Properties predicted by machine learning for materials that may not exist

Q: What does an ML model of a learned potential give for amorphous aluminum-germanium-arsenic-tellurium-selenium (8 at.% Al, 16 at.% Ge, 27 at.% As, 41 at.% Te and 8 at.% Se)?
A: The density is 4.9 g/cm^3.

Q: What does an ML model of a learned potential give for amorphous gallium-germanium-arsenic-selenium-sulfur (19 at.% Ga, 26 at.% Ge, 15 at.% As, 26 at.% Se and 14 at.% S)?
A: The density is 4.5 g/cm^3.

Task: estimate the ML model of a learned potential result for amorphous Si28.5Sc5.8O65.7.
Answer: density 2.4 g/cm^3

Task: estimate the ML model of a learned potential result for amorphous Si20.8La15.1O64.2.
Answer: density 4.2 g/cm^3

Task: estimate the ML model of a learned potential result for amorphous gallium-germanium-antimony-tellurium (16 at.% Ga, 16 at.% Ge, 29 at.% Sb and 39 at.% Te).
Answer: density 5.6 g/cm^3

Q: What does an ML model of a learned potential give for amorphous antimony-sulfur (45 at.% Sb and 55 at.% S)?
A: The density is 4.2 g/cm^3.

Task: estimate the ML model of a learned potential result for amorphous La22.5Y10.5Si5.8O61.2.
Answer: density 5.4 g/cm^3

Q: What does an ML model of a learned potential give for amorphous Si89Li11 oxynitride with 28% N?
A: The density is 2.5 g/cm^3.

Q: What does an ML model of a learned potential give for amorphous Si23.2Y11.4Ta3.4O42.2N19.8?
A: The density is 4.1 g/cm^3.

Q: What does an ML model of a learned potential give for amorphous Ge38As7Te26S29?
A: The density is 4.3 g/cm^3.

Q: What does an ML model of a learned potential give for amorphous Si27.2Sc12.2O36.4N24.2?
A: The density is 3.0 g/cm^3.

Task: estimate the ML model of a learned potential result for amorphous tellurium-selenium (33 at.% Te and 67 at.% Se).
Answer: density 4.8 g/cm^3

Task: estimate the ML model of a learned potential result for amorphous Si23.7Ti9.7O66.7.
Answer: density 2.5 g/cm^3

Q: What does an ML model of a learned potential give for amorphous S82Sr13Ti5 oxide?
A: The density is 3.1 g/cm^3.

Q: What does an ML model of a learned potential give for amorphous Si60Sc30Y10 oxide?
A: The density is 2.9 g/cm^3.

Q: What does an ML model of a learned potential give for amorphous Si20.1Y9.9La3.7Mg2.9O63.4?
A: The density is 3.6 g/cm^3.